Estimates, from a fitted model

Columns: ML-estimated enthalpy of formation [eV/at.]; ML-estimated melting temperature [K]
Cs6P6Sb2Te9: -0.56 834
Gd0.01Dy0.99SO4F [C2/m]: -2.8 1239
Cu3Hf2K3MoO7: -2.1 1483
Mn2O4Zr: -2.8 1885
TlCoSe2: -0.36 1008
In3Os: -0.09 1273
B4Pd5: -0.24 1396
AlNi2Rh [Pm-3m]: -0.49 1676
Bi3F6P: -1.9 629
Cr2CuNd2O14Te2 [P-1]: -2.2 1553
TaAlCu2: -0.19 1479
HfAl0.9Zn2.1: -0.40 1488
CeSn: -0.8 1753
Nb2O: -1.4 2175
Rh9Sr5: -0.25 1555
BaLiN: -0.57 1065